# Approximate values from a learned model for known or invented materials (not first-principles results)

ML-r2SCAN+rVV10 gives the zirconium ditelluride/1L-PtS$_{2}$ junction a work of adhesion W$_{adh}$ for rigid separation of 0.25 J/m2. ML-r2SCAN+rVV10 gives the cobalt disilicide (110)/1L-WSe$_{2}$ junction a work of adhesion W$_{adh}$ for rigid separation of 0.51 J/m2. ML-r2SCAN+rVV10 gives monolayer ZrS2 on Hf(0001) a work of adhesion W$_{adh}$ for rigid separation of 3.24 J/m2. ML-r2SCAN+rVV10 gives the ruthenium(0001)/1L-BiOBr junction a work of adhesion W$_{adh}$ for rigid separation of 0.61 J/m2. ML-r2SCAN+rVV10 gives monolayer MoS2 on As(0001) a work of adhesion W$_{adh}$ for rigid separation of 0.28 J/m2. ML-r2SCAN+rVV10 gives the niobium nitride (100)/1L-GaS junction a work of adhesion W$_{adh}$ for rigid separation of 1.12 J/m2. ML-r2SCAN+rVV10 predicts that the thallium(10-10)/1L-MoTe$_{2}$ junction has a work of adhesion W$_{adh}$ for rigid separation of 0.43 J/m2. ML-r2SCAN+rVV10 predicts that the iridium(111)/1L-ZrS$_{3}$ junction has a work of adhesion W$_{adh}$ for rigid separation of 2.01 J/m2. ML-r2SCAN+rVV10 gives the CuZn(110)/1L-PtSe$_{2}$ junction a work of adhesion W$_{adh}$ for rigid separation of 0.92 J/m2. ML-r2SCAN+rVV10 predicts that the cadmium(0001)/1L-Bi$_{2}$Te$_{3}$ junction has a work of adhesion W$_{adh}$ for rigid separation of 0.47 J/m2. ML-r2SCAN+rVV10 predicts that the antimony(0001)/1L-α-In$_{2}$Se$_{3}$ (tetrahedral indium down) junction has a work of adhesion W$_{adh}$ for rigid separation of 0.22 J/m2. ML-r2SCAN+rVV10 gives monolayer SnSe on Mo(110) a work of adhesion W$_{adh}$ for rigid separation of 3.83 J/m2. ML-r2SCAN+rVV10 gives the cobalt disilicide (111)/1L-MoSSe (Se side down) junction a work of adhesion W$_{adh}$ for rigid separation of 0.39 J/m2. ML-r2SCAN+rVV10 gives the vanadium nitride (100)/1L-WS$_{2}$ junction a work of adhesion W$_{adh}$ for rigid separation of 0.57 J/m2. ML-r2SCAN+rVV10 predicts that monolayer SnO on ZrSiSe has a work of adhesion W$_{adh}$ for rigid separation of 0.34 J/m2. ML-r2SCAN+rVV10 predicts that the ruthenium(0001)/1L-PtTe$_{2}$ junction has a work of adhesion W$_{adh}$ for rigid separation of 1.93 J/m2. ML-r2SCAN+rVV10 predicts that the vanadium ditelluride/1L-GaSe junction has a work of adhesion W$_{adh}$ for rigid separation of 0.25 J/m2. ML-r2SCAN+rVV10 predicts that the tin(100)/1L-MoSi$_{2}$N$_{4}$ junction has a work of adhesion W$_{adh}$ for rigid separation of 0.32 J/m2. ML-r2SCAN+rVV10 gives the zirconium carbide (100)/1L-MoSi$_{2}$N$_{4}$ junction a work of adhesion W$_{adh}$ for rigid separation of 0.39 J/m2. ML-r2SCAN+rVV10 gives the palladium(111)/1L-SnSe junction a work of adhesion W$_{adh}$ for rigid separation of 1.95 J/m2. ML-r2SCAN+rVV10 gives the 1T-TaSe$_{2}$/1L-ZrSe$_{2}$ junction a work of adhesion W$_{adh}$ for rigid separation of 0.27 J/m2. ML-r2SCAN+rVV10 predicts that the niobium(110)/1L-GeS junction has a work of adhesion W$_{adh}$ for rigid separation of 4.92 J/m2. ML-r2SCAN+rVV10 predicts that monolayer InSe on Fe(110) has a work of adhesion W$_{adh}$ for rigid separation of 2.31 J/m2. ML-r2SCAN+rVV10 gives the titanium carbide (100)/1L-α-In$_{2}$Se$_{3}$ (tetrahedral indium down) junction a work of adhesion W$_{adh}$ for rigid separation of 0.34 J/m2.